Learned estimates of DFT results for real and hypothetical materials (not simulated directly):

When amorphous ScSrMgOx (Sc:Sr:Mg = 52:39:9) is calculated with ML-r2SCAN+rVV10 (remark: a learned potential made the glass), the Young's modulus is 87 GPa.
When amorphous W–Mo–B (55 at.% W, 18 at.% Mo and 27 at.% B) is calculated with ML-DFT-r2SCAN (remark: a learned potential made the glass; the modulus is about 15% above a fully relaxed glass's), the Young's modulus is 268 GPa.
When amorphous Si19Te46S35 is calculated with ML-r2SCAN+rVV10 (remark: a learned potential made the glass), the Young's modulus is 15.4 GPa.
When amorphous Sn–P–Te (13 at.% Sn, 39 at.% P and 48 at.% Te) is calculated with ML-r2SCAN+rVV10 (remark: a learned potential made the glass), the Young's modulus is 23.9 GPa.
When amorphous Hf48Li33Al13Sr6 oxide is calculated with ML-r2SCAN+rVV10 (remark: a learned potential made the glass), the Young's modulus is 116 GPa.
We ran ML-r2SCAN+rVV10 on amorphous Zr-Si-Ti-O-N (cation ratio Zr:Si:Ti = 46:33:21, N/(N+O) = 0.41) (remark: a learned potential made the glass) and found that its Young's modulus is 143 GPa.
When amorphous B-Al-O-N (cation ratio B:Al = 58:42, N/(N+O) = 0.05) is calculated with ML-r2SCAN+rVV10 (remark: a learned potential made the glass), the Young's modulus is 77 GPa.
We ran ML-r2SCAN+rVV10 on amorphous boron barium lanthanum oxide (Ba/(B+Ba+La) = 0.1, La/(B+Ba+La) = 0.09) (remark: a learned potential made the glass) and found that its Young's modulus is 48.7 GPa.
When amorphous Sb74W12Ga11Sn3 oxide is calculated with ML-r2SCAN+rVV10 (remark: a learned potential made the glass), the Young's modulus is 76 GPa.
We ran ML-DFT-r2SCAN on amorphous Ni46B47Ta7 (remark: a learned potential made the glass; the modulus is about 15% above a fully relaxed glass's) and found that its Young's modulus is 198 GPa.
When amorphous Ge–Te–Se (30 at.% Ge, 34 at.% Te and 36 at.% Se) is calculated with ML-r2SCAN+rVV10 (remark: a learned potential made the glass), the Young's modulus is 18.4 GPa.
We ran ML-r2SCAN+rVV10 on amorphous ZnSnGaOx (Zn:Sn:Ga = 48:45:7) (remark: a learned potential made the glass) and found that its Young's modulus is 116 GPa.
When amorphous Si61Ge18Ni14Al7 oxide is calculated with ML-r2SCAN+rVV10 (remark: a learned potential made the glass), the Young's modulus is 64 GPa.
We ran ML-r2SCAN+rVV10 on amorphous In–Se (23 at.% In and 77 at.% Se) (remark: a learned potential made the glass) and found that its Young's modulus is 22.6 GPa.
We ran ML-r2SCAN+rVV10 on amorphous Ni–Ag–Se (29 at.% Ni, 20 at.% Ag and 51 at.% Se) (remark: a learned potential made the glass) and found that its Young's modulus is 39.5 GPa.
We ran ML-r2SCAN+rVV10 on amorphous Si₀.₂₇₂B₀.₆₄₂N₀.₀₈₆:H (19 at.% H, 1.835 g/cm3) (remark: a learned potential made the glass) and found that its Young's modulus is 99 GPa.
When amorphous SnWTaZnOx (Sn:W:Ta:Zn = 59:19:16:6) is calculated with ML-r2SCAN+rVV10 (remark: a learned potential made the glass), the Young's modulus is 98 GPa.
When amorphous Mg–B–C–N (19 at.% Mg, 19 at.% B, 46 at.% C and 16 at.% N, 2.620 g/cm3) is calculated with ML-r2SCAN+rVV10 (remark: a learned potential made the glass), the Young's modulus is 259 GPa.
We ran ML-r2SCAN+rVV10 on amorphous In–Sb–Te (24 at.% In, 27 at.% Sb and 49 at.% Te) (remark: a learned potential made the glass) and found that its Young's modulus is 25.9 GPa.
When amorphous Ge28Te59Se13 is calculated with ML-r2SCAN+rVV10 (remark: a learned potential made the glass), the Young's modulus is 19.7 GPa.
We ran ML-DFT-r2SCAN on amorphous Ti55B18Fe15Hf12 (remark: a learned potential made the glass; the modulus is about 15% above a fully relaxed glass's) and found that its Young's modulus is 115 GPa.
When amorphous Si61Na24Al15 oxide is calculated with ML-r2SCAN+rVV10 (remark: a learned potential made the glass), the Young's modulus is 60 GPa.
When amorphous Fe–Y–B (72 at.% Fe, 16 at.% Y and 12 at.% B) is calculated with ML-DFT-r2SCAN (remark: a learned potential made the glass; the modulus is about 15% above a fully relaxed glass's), the Young's modulus is 102 GPa.
We ran ML-r2SCAN+rVV10 on amorphous SiCN (atomic ratio Si:C:N = 62:24:14, 2.484 g/cm3) (remark: a learned potential made the glass) and found that its Young's modulus is 171 GPa.
We ran ML-r2SCAN+rVV10 on amorphous Sb–Te–S (12 at.% Sb, 68 at.% Te and 20 at.% S) (remark: a learned potential made the glass) and found that its Young's modulus is 19.3 GPa.
We ran ML-r2SCAN+rVV10 on amorphous InAlSrOx (In:Al:Sr = 74:18:8) (remark: a learned potential made the glass) and found that its Young's modulus is 104 GPa.
We ran ML-r2SCAN+rVV10 on amorphous AlSiYTiOx (Al:Si:Y:Ti = 43:36:16:5) (remark: a learned potential made the glass) and found that its Young's modulus is 101 GPa.
We ran ML-r2SCAN+rVV10 on amorphous Hf-La-O-N (cation ratio Hf:La = 50:50, N/(N+O) = 0.76) (remark: a learned potential made the glass) and found that its Young's modulus is 99 GPa.
When amorphous Al20Cu35Ta45 is calculated with ML-DFT-r2SCAN (remark: a learned potential made the glass; the modulus is about 15% above a fully relaxed glass's), the Young's modulus is 134 GPa.
When amorphous Ta88Pb12 oxide is calculated with ML-r2SCAN+rVV10 (remark: a learned potential made the glass), the Young's modulus is 79 GPa.
We ran ML-DFT-r2SCAN on amorphous Mo42B18Ni27Co13 (remark: a learned potential made the glass; the modulus is about 15% above a fully relaxed glass's) and found that its Young's modulus is 187 GPa.
When amorphous SiYAlOx (Si:Y:Al = 46:41:13) is calculated with ML-r2SCAN+rVV10 (remark: a learned potential made the glass), the Young's modulus is 95 GPa.